These calculated values have been blurred a little, so none is exact

Q: What does approximate HSE give for the (Si<sub>Hf</sub> + Si<sub>Hf</sub>) complex in ferroelectric orthorhombic HfO<sub>2</sub>?
A: The ε(+1/0) − E<sub>v</sub> is 1.48 eV.